Output of a DFT surrogate for real and hypothetical materials (not first-principles results)

ML-r²SCAN+U+rVV10 run on As3O7 (space group Pmmn) finished: conduction-band effective mass = 0.62 m0